Surrogate-model predictions

monoclinic HfO2 (space group P21/c), complex of Ca replacing a Hf atom and a P atom occupying a Hf site by estimated HSE06 (remark: shallow levels aren't counted) => -1/-3 thermodynamic level below the CBM 1.18 eV
bixbyite In2O3 (space group Ia-3), F on O's site next to Nb on In's site by surrogate HSE06 => energy released by the reaction F_O(+1) + Nb_In(+2) → F_O–Nb_In(+3) -0.78 eV
beta-Si3N4, nearest-neighbour configuration of an extra Mn atom between lattice sites and As occupying one Si site by ML-predicted HSE06 (remark: shallow levels aren't counted) => energy of the +3/+2 transition above the valence band top 0.85 eV
InGaZnO4 (space group P2/m), complex of niobium at a zinc site and a H_i interstitial, an ordered alloy by ML-HSE06 => binding energy (positive if they attract) (between neutral defects) -0.17 eV
wurtzite GaN, nearest-neighbor pair of interstitial Cu and Mg substituting for Ga by ML-predicted HSE06 (remark: shallow levels aren't counted) => +1/0 level relative to the VBM 1.2 eV
rhombohedral perovskite LaAlO3, La_O substitutional defect next to one Li atom in an interstitial position by surrogate HSE06 (remark: shallow levels aren't counted) => energy of the +1/0 transition above the valence band top 5.17 eV
sinoite (Si2N2O), P on O's site next to S on O's site by surrogate HSE06 => complex binding energy, P_O(+1) + S_O(+1) → P_O–S_O(+2) 0.75 eV
4H-SiC (space group P63mc), nearest-neighbour configuration of a single Mn interstitial and the Si_i defect by ML-predicted HSE06 (remark: shallow levels aren't counted) => transition level for +3/+2 relative to the VBM 0.68 eV
diamond, O interstitial in the 0 charge state by surrogate r2SCAN => energy barrier for diffusion (excluding formation) 3.6 eV
sapphire (Al2O3), Sn on Al's site next to interstitial N by ML-HSE06 => binding energy associated with Sn_Al(+1) + N_i(-1) → Sn_Al–N_i(0) 0.92 eV
wurtzite ZnO, nearest-neighbor pair of a Cl atom at an interstitial site and In replacing a Zn atom by surrogate HSE06 => neutral complex dissociation energy -0.57 eV
Ga2O3, -2 state of Te interstitial, β-phase by ML-estimated HSE06 => migration enthalpy 1.02 eV
fluorite CaF2, zirconium at a calcium site paired with a vacancy on the calcium site by estimated HSE06 (remark: shallow levels aren't counted) => transition level above valence band (0/-1) 7.47 eV
BN (space group F-43m), interstitial Se atom in charge state 0, zinc-blende by ML-estimated HSE06 => migration barrier 2.29 eV
bulk 2H-MoS2, C on S's site next to Ge on Mo's site by ML-HSE06 (remark: shallow levels aren't counted) => thermodynamic charge transition level (-1/-2) from the valence band 0.92 eV
α-quartz SiO2 (space group P3221), complex of substitutional F on the O sublattice and interstitial Cu by ML-predicted HSE06 => binding energy (positive if they attract) (F_O(+1) + Cu_i(+2) → F_O–Cu_i(+3)) -1.83 eV
diamond-cubic Ge (space group Fd-3m), Te_Ge substitution paired with a missing Ge atom by ML-predicted HSE06 => binding energy evaluated at the valence band's top 1.58 eV
hafnon, HfSiO4, Na_Hf-Sc_Hf complex by ML-predicted HSE06 => binding energy (positive if they attract) (between neutral defects) 0.64 eV
monoclinic ZrO2 (space group P21/c), Ga occupying one Zr site directly beside Sn on the Zr sublattice by ML-predicted HSE06 => complex binding energy for total charge +2 0.29 eV
GeO2 (space group P3121), interstitial C diffusion, α-quartz, charge +2 by ML-predicted r2SCAN => migration barrier 1.33 eV
silicon, Al_Si-Zn_Si complex by surrogate HSE06 => pair binding energy at total charge -1 0.89 eV
Pt, Ga_Pt with a neighbouring V_Pt, fcc by ML-estimated r2SCAN => migration enthalpy 1.27 eV
HfZrO4 (space group Pc), Si on O's site next to interstitial Na, an ordered alloy by ML-HSE06 (remark: shallow levels aren't counted) => -1/-3 thermodynamic level below the CBM 0.15 eV
SiGe, ordered as zinc blende (the real alloy is random), P substituting for Ge and a single B atom replacing Si on neighbouring sites by estimated HSE06 => binding energy of the pair in charge state 0 0.3 eV
zinc-blende GaAs, C substituting for As paired with interstitial Be by ML-HSE06 (remark: shallow levels aren't counted) => ε(+1/-1) − E_V 1.31 eV
ZnTe (space group F-43m), interstitial Mn atom directly beside substitutional Sn on the Zn site by surrogate HSE06 (remark: shallow levels aren't counted) => position of the +3/+1 level above the VBM 0.48 eV
AlN, interstitial vanadium diffusion, q = +3 by estimated DFT (r2SCAN) => migration barrier 2.05 eV
rock-salt ZrN, vacancy-mediated Ba_Zr (V_Zr partner) by ML-estimated r2SCAN => rate-limiting migration barrier 4.15 eV
MgO, Co_i in the +3 charge state, rock-salt by ML-estimated HSE06 => migration enthalpy 0.92 eV
anatase TiO2 (space group I41/amd), Cl_i-N_i complex by ML-HSE06 (remark: shallow levels aren't counted) => ε(+2/+1) above the valence band maximum 2.27 eV